Surrogate-model predictions

cubic CdTe (100)/cubic HfPdSn (110) interface / ML-r2SCAN+rVV10 / work of separation: 1.62 J/m²
hexagonal close-packed Lu (10-10)/tetragonal Bi2O2Te (112) interface / ML-r2SCAN+rVV10 (remark: this method failed a lab check: work of separation) / work of separation: 4.85 J/m²
cubic LuRh2 (100)/face-centered cubic Pb (100) interface / ML-r2SCAN+rVV10 / work of separation: 2.54 J/m²
orthorhombic perovskite CaMnO3 (010)/α-Li3N (10-10) interface / ML-r2SCAN+rVV10 / work of separation: 2.88 J/m²
cubic SrHg (100)/tetragonal InGaAs2 (001) [zincblende (100)] interface / ML-r2SCAN+rVV10 (remark: this method failed a lab check: work of separation) / work of separation: 1.81 J/m²
Rh (111)/Mo-terminated SrMoO3 (001) (cubic perovskite structure) / ML-r2SCAN+rVV10 (remark: this method has passed no lab check, and failed one on pairs that react) / work of separation: 2.81 J/m²
α-Co2Si (100)/cubic Ni3Ge (111) interface / ML-r2SCAN+rVV10 / work of separation: 3.88 J/m²
tetragonal Cr5B3 (101)/hexagonal Tm (0001) interface / ML-r2SCAN+rVV10 / work of separation: 4.26 J/m²